Estimated by a model fitted to DFT

Pm-3m ZrRh3(110) on Pnma Ca3SiO(001) by ML-r2SCAN+rVV10 (remark: this method failed a lab check: work of separation) -> ideal work of separation (W_sep) 2.5 J/m^2
InSe(0001) [P-6m2] on TlInSe2(100) by ML-r2SCAN+rVV10 -> ideal work of separation (W_sep) 0.2 J/m^2
ZrH2(101) on Sb(0001) by ML-r2SCAN+rVV10 -> ideal work of separation (W_sep) 0.9 J/m^2
NiSi(001) on PtAl(110) by ML-r2SCAN+rVV10 -> ideal work of separation (W_sep) 3.3 J/m^2
V8N(110) on Mo2N(001) by ML-r2SCAN+rVV10 -> ideal work of separation (W_sep) 5.2 J/m^2
NbAs(001) on BaMoO4(112) by ML-r2SCAN+rVV10 (remark: this method failed a lab check: work of separation) -> ideal work of separation (W_sep) 1.9 J/m^2
Nb2B3(010) on HfC(100) by ML-r2SCAN+rVV10 -> ideal work of separation (W_sep) 5.3 J/m^2
LiTl(110) on ScBO3(10-11) by ML-r2SCAN+rVV10 (remark: this method failed a lab check: work of separation) -> ideal work of separation (W_sep) 0.8 J/m^2
AuZn(110) on TiO2(110) [P42/mnm] by ML-r2SCAN+rVV10 (remark: this method failed a lab check: work of separation) -> ideal work of separation (W_sep) 0.8 J/m^2
Pd(110) on CoSi2(111) by ML-r2SCAN+rVV10 -> ideal work of separation (W_sep) 4.1 J/m^2
tetragonal YSi2(001) on ZrC(100) by ML-r2SCAN+rVV10 -> ideal work of separation (W_sep) 2.3 J/m^2
Nb2Se(001) on CuAu(110) by ML-r2SCAN+rVV10 -> ideal work of separation (W_sep) 1.5 J/m^2